Machine-learning estimates, not calculations

ZrOS(110)/YScO<sub>3</sub>(001); ML-predicted r2SCAN+rVV10; work of separation: 2.03 J/m2
hexagonal Co(0001)/ZrN(100); ML-predicted r2SCAN+rVV10; work of separation: 2.75 J/m2
BaPd(010)/BeSe(110); ML-predicted r2SCAN+rVV10 (remark: this method failed a lab check: work of separation); work of separation: 0.58 J/m2
ScGe(010)/PtSi(100); ML-predicted r2SCAN+rVV10; work of separation: 2.67 J/m2
Fm-3m HfN(100) on Ibam Ba2ZnAs2(110); ML-predicted r2SCAN+rVV10 (remark: this method failed a lab check: work of separation); work of separation: 0.66 J/m2
V<sub>3</sub>Ge(110)/LiZnN(110); ML-predicted r2SCAN+rVV10 (remark: this method failed a lab check: work of separation); work of separation: 3.46 J/m2
Ti(10-11)/RuAl(110); ML-predicted r2SCAN+rVV10; work of separation: 4.98 J/m2
BaMoO<sub>3</sub>(100)/YPt<sub>3</sub>(110); ML-predicted r2SCAN+rVV10; work of separation: 2.5 J/m2
I-4 Ti3Ge(110) on P42/mnm MoO2(001); ML-predicted r2SCAN+rVV10; work of separation: 3.58 J/m2
VB<sub>2</sub>(10-12)/PbZrO<sub>3</sub>(001); ML-predicted r2SCAN+rVV10 (remark: this method failed a lab check: work of separation); work of separation: 2.65 J/m2
P4/nmm TmOI(001) on Fm-3m KH(110); ML-predicted r2SCAN+rVV10; work of separation: 0.19 J/m2
YGe<sub>3</sub>(010)/NbIr(101); ML-predicted r2SCAN+rVV10; work of separation: 3.76 J/m2
Fm-3m NaF(100) on Cmcm CaPtO3(001); ML-predicted r2SCAN+rVV10; work of separation: 0.58 J/m2
Zr<sub>5</sub>Si<sub>3</sub>(10-10)/Cu<sub>3</sub>Au(100); ML-predicted r2SCAN+rVV10; work of separation: 3.76 J/m2
V(111)/Zn<sub>2</sub>PN<sub>3</sub>(100); ML-predicted r2SCAN+rVV10 (remark: this method failed a lab check: work of separation); work of separation: 3.41 J/m2
Al(111)/InSe(0001) (P6<sub>3</sub>/mmc); ML-predicted r2SCAN+rVV10 (remark: this method failed a lab check: work of separation); work of separation: 0.36 J/m2